Rough figures, taken from calculations and perturbed at random

crystal; symmetry; system; theory; thermodynamic charge transition level (0/-1) from the valence band [eV]
HfO2; Pca21; substitutional silicon on the hafnium sublattice; approximate HSE06; 4.65